## amorphous Mo₀.₈₅Zr₀.₀₃Si₀.₀₉P₀.₀₃
ML-r²SCAN results
remark: a learned potential made the glass; the modulus is about 15% above a fully relaxed glass's
Young modulus: 179 GPa

## amorphous Te₀.₇₇Si₀.₂Ge₀.₀₃O₂
ML-r2SCAN+rVV10 results
remark: a learned potential made the glass
Young modulus: 49 GPa

## amorphous W₀.₄₇Ta₀.₂₉B₀.₂₄
ML-r²SCAN results
remark: a learned potential made the glass; the modulus is about 15% above a fully relaxed glass's
Young modulus: 253 GPa

## amorphous Ta₀.₇₅Nb₀.₁₅Bi₀.₁O₂.₄
ML-r2SCAN+rVV10 results
remark: a learned potential made the glass
Young modulus: 83 GPa

## amorphous Ge₀.₀₃Sb₀.₁₅Te₀.₂₁S₀.₆₁
ML-r2SCAN+rVV10 results
remark: a learned potential made the glass
Young modulus: 17 GPa

## amorphous Ta₀.₁₉O₀.₈₁
ML-r²SCAN results
remark: a learned potential made the glass; the modulus is about 15% above a fully relaxed glass's
Young modulus: 77 GPa

## amorphous Ga₀.₉₃Zn₀.₀₇O₁.₄₆₅
ML-r2SCAN+rVV10 results
remark: a learned potential made the glass
Young modulus: 114 GPa

## amorphous C-H (22 at.% H, balance C, mass density 3.299 g cm⁻³)
ML-r2SCAN+rVV10 results
remark: a learned potential made the glass
Young modulus: 717 GPa

## amorphous Ti88Hf9Ba3 oxide
ML-r2SCAN+rVV10 results
remark: a learned potential made the glass
Young modulus: 123 GPa

## amorphous Si₀.₁₅As₀.₁₄Te₀.₇₁
ML-r2SCAN+rVV10 results
remark: a learned potential made the glass
Young modulus: 18 GPa

## amorphous Ge₀.₈₈In₀.₀₇Zr₀.₀₅O₁.₉₆₅
ML-r2SCAN+rVV10 results
remark: a learned potential made the glass
Young modulus: 48 GPa

## amorphous Ge₀.₃₂Sb₀.₄₂Se₀.₂₆
ML-r2SCAN+rVV10 results
remark: a learned potential made the glass
Young modulus: 35 GPa